Estimates, from a fitted model

# ML-estimated volume per atom [Å³]; ML-estimated shear modulus [GPa]; ML-estimated formation enthalpy [eV/atom]; ML-estimated bulk modulus [GPa]; ML-estimated highest optical phonon frequency [cm⁻¹]
Sr<sub>2</sub>GdTa<sub>0.2</sub>Nb<sub>0.8</sub>O<sub>6</sub> is 14.3 68 -3.4 140 777
Zn3PbO is 16.8 17.2 -0.42 68 277
Br<sub>4</sub>H<sub>6</sub>InO<sub>6</sub> is 15.6 8.3 -0.70 16 2595
CCa<sub>2</sub>Ge<sub>4</sub>Lu<sub>2</sub>O<sub>16</sub> is 12.9 43.2 -2.6 110 1157
Au<sub>2</sub>Pt is 16.2 43.6 0.02 210 154
RbAuTe2O8 (C2/m) is 15.2 29.7 -1.1 54 821
RbAlS2O6 is 14.5 24.6 -2.1 36 1094
Ag16AlCl12F24LiO4 is 17.1 8.8 -1.1 31 775